Machine-learning estimates, not calculations

R-3c AlF3(10-14) on R-3m KYS2(10-14) / ML-estimated r2SCAN+rVV10 / ideal work of separation (W_sep): 0.6 J m-2
bcc V(110) deposited on cubic PbSe(110) / ML-estimated r2SCAN+rVV10 (remark: this method failed a lab check: work of separation) / ideal work of separation (W_sep): 2.4 J m-2
Pm-3m MgPd(110) on P42/mnm SnO2(110) / ML-estimated r2SCAN+rVV10 (remark: this method failed a lab check: work of separation) / ideal work of separation (W_sep): 2 J m-2
cubic VH2(110) deposited on bcc Li(110) / ML-estimated r2SCAN+rVV10 / ideal work of separation (W_sep): 1.7 J m-2